# Neural-network predictions for materials that may not exist (not calculations)

ScNi₂ on top of Cd₂SeTe(110); ML-r²SCAN; interface energy: 0.22 J/m²
NbIr₃ on top of AlN(10-10); ML-r²SCAN; interface energy: 2.81 J/m²